Machine-learning estimates for materials that may not exist.

monoclinic AsRb (space group P2$_1$/c, no. 14) by ML-r2SCAN+rVV10 => mean electron effective mass 0.53 electron masses
triclinic C$_{13}$H$_{14}$PdNO$_6$ (space group P$\bar{1}$, no. 2) by ML-r2SCAN+rVV10 => mean electron effective mass 10.0 electron masses
orthorhombic GaLaOS$_2$ (space group Pca2$_1$, no. 29) by ML-r²SCAN => mean electron effective mass 1.08 electron masses
Sr5Nb2Ge3O13 (space group Ama2) by ML-r²SCAN => mean electron effective mass 1.02 electron masses
La2(CN2)3 (space group C2/m) by ML-r²SCAN => mean electron effective mass 1.11 electron masses
triclinic Mg$_5$O$_{24}$P$_6$Sn (space group P1, no. 1) by ML-r2SCAN+U => mean electron effective mass 10.0 electron masses
triclinic VO(SO$_3$)·H$_2$O (space group P$\bar{1}$, no. 2) by ML-r2SCAN+U+rVV10 => mean electron effective mass 6.6 electron masses
cubic ClRhS (space group F$\bar{4}$3m, no. 216) by ML-r2SCAN+rVV10 => mean electron effective mass 0.56 electron masses
monoclinic Al$_5$CdK$_3$O$_{10}$ (space group P2$_1$/c, no. 14) by ML-r²SCAN => mean electron effective mass 0.48 electron masses
hexagonal AgAsMoS (space group P6$_3$mc, no. 186) by ML-r²SCAN => mean electron effective mass 0.43 electron masses
orthorhombic Nb$_2$O$_{24}$P$_6$Sr$_3$Ta (space group Imm2, no. 44) by ML-r²SCAN => mean electron effective mass 10.7 electron masses
tetragonal Bi$_2$IO$_4$Pr (space group P4/mmm, no. 123) by ML-r²SCAN => mean electron effective mass 0.235 electron masses